Approximate values from a learned model for real and hypothetical materials (not first-principles results).

Compound & Symmetry & Functional & Remark & Result \\
\hline
NaTa$_x$Sb$_{1-x}$O$_3$ (x = 0.5)/CaTiO$_3$, pseudomorphic on LSAT(001) & - & an ML model of a dielectric-dependent hybrid + spin-orbit coupling & this method failed a lab check & CBO (second layer − the first layer) -0.87 eV \\
As1 Nb1 O5 & P2$_1$/c & ML-DFT-r2SCAN & - & effective mass of electrons 1.54 m0 \\